At the ML-r2SCAN meta-GGA level, La3ScAs4 (P-1) shows a density of 5.67 g/cm³.
According to ML-r2SCAN+rVV10, TaOBr3 (C2/m) (at 300 K) has a median free path (heat carriers) of 7.8 nm.
According to ML-r2SCAN meta-GGA, Y3Pt2Ge3 (yttrium platinum germanide) (Cmcm, no. 63) has an interband ε2 (5 eV) of 9.2.
At the ML-r2SCAN meta-GGA level, Mn2Pd2AuCu2 (C2/m) shows a states at Fermi level with spin-orbit coupling of 0.304 per eV per atom.
According to ML-r2SCAN meta-GGA, Hg4As2S7 (Pnma) has a distance to the next conduction band of 0.13 eV.
According to ML-r2SCAN meta-GGA, intermetallic Yb3Ga2Fe3Ag (Pnma, no. 62) has an absorption of a small sphere in water (700 to 1350 nm) of 5.11 μm²/μm³.
At the ML-r2SCAN+rVV10 shifted to the HSE06 gap level, Pb19H16InClN2 (Cc, no. 9) shows a direct absorption at 589 nm of 24.1 per μm.
At the ML-r2SCAN+rVV10 shifted to the HSE06 gap level, AtI (Cmcm) shows a birefringence at 589 nm of 2.7.